ML-r²SCAN with HSE06 band edges gives Nb_Al in ordered AlSb0.125As0.875 (F-43m, #216) (remark: further charges may be stable) a (−1/0) thermodynamic transition level above the valence band edge of 1.59 eV.
ML-r²SCAN with HSE06 band edges gives Co_Rh in RhAg2BS4 (I-4, #82) (remark: further charges may be stable) a (−1/0) thermodynamic transition level above the valence band edge of 0.81 eV.